This document contains no calculations or measurements, only machine-learned estimates of what each named method would give. Some random noise has been added.

The short answer is that the estimated HSE06 complex binding energy (sum of the two neutral formation energies minus that of the neutral pair) for Bi occupying one O site and substitutional C on the Zr site in adjacent positions in the monoclinic ZrO2 lattice is about 3.0 eV.
Based on estimated HSE06, the binding energy (separated minus paired, all defects neutral) for a defect pair in rutile TiO2 with P substituting for O next to the La_Ti substitutional defect is estimated at 2.20 eV.
The estimated HSE06 number for the defect-defect binding energy of the Re-on-Cd substitution immediately neighbouring a vacancy on the Te sublattice in zinc-blende CdTe (remark: all defects neutral) is about 0.23 eV.
Estimated HSE06 puts the pair binding energy (energy of the isolated neutral defects minus that of the neutral pair) for Be occupying one Zn site immediately neighbouring a single Ag interstitial in zinc-blende ZnS at 0.81 eV.
Evaluating the binding energy (cost of moving the two defects far apart, all species neutral) for GaN (P63mc) with a single H atom replacing N sitting right next to Se on the N sublattice with estimated HSE06 gives 2.1 eV.
The entry for the first-neighbour pair formed by an extra Al atom on the monolayer and an extra W atom on the monolayer in monolayer WS2 records the estimated HSE06 pair binding strength (energy by which the neutral pair lies below its separate neutral constituents) as about 1.4 eV.
As for Mg at a site normally held by Ti next to substitutional Bi on the O site in tetragonal SrTiO3, the neutral-pair binding energy (positive when the pair is more stable than its separate neutral parts) with estimated HSE06 comes out at 1.7 eV.
